crystal & symmetry & system & functional & remark & result \\
\hline
ordered SrMg0.8Zn1.2MoN4 & Pc & (010)-oriented surface & ML-r2SCAN & - & surface formation energy 1.1 J/m^2 \\
crystalline NbYC2 on amorphous Al2O3 & - & - & ML-r2SCAN & a learned potential made the glass & rigid work of separation 2.6 J/m^2 \\
ScAsO3 & P6322 & (21-31)-oriented surface & ML-r2SCAN+rVV10 & - & ionization potential (IP) 6.0 eV \\
SrMg2Ga & C2 & (101) surface & ML-PBEsol & - & workfunction 3.1 eV \\
Mg2Y/AlSb(001) Schottky junction & - & - & ML-r2SCAN with HSE06 band edges & this method failed a lab check & Schottky barrier Φ_n 0.6 eV \\
bilayer TaSe3 & - & - & ML-r2SCAN+rVV10 & this method failed a lab check & work of adhesion 0.38 J/m^2 \\
CuZn(110)–Mg-terminated KMgF3(001) interface & - & - & ML-r2SCAN+rVV10 & this method failed a lab check & interfacial work of separation 0.4 J/m^2 \\
intermetallic Mg2Ni5Cd & Pbam & - & ML-r2SCAN & - & shear elastic modulus 57 GPa \\
intermetallic Ga6Fe3Co13Ir2 & Cm & - & ML-r2SCAN & - & bulk resistivity at room temperature 16 μΩ·cm \\
non-crystalline CaO–SnO2–WO3–MgO (45 mol% CaO, 42 mol% SnO2, 7 mol% WO3, 6 mol% MgO) & - & - & ML-r2SCAN+rVV10 & a learned potential made the glass & ΔE_f -2.4 eV atom⁻¹ \\
thoreaulite (SnTa2O6) & - & - & ML-r2SCAN & - & average linear thermal expansion coefficient at 300 K 5 ppm/K \\
LiCo2MgO4 & Pmn21 & (230) surface & ML-r2SCAN & - & surface formation energy 1.1 J/m^2 \\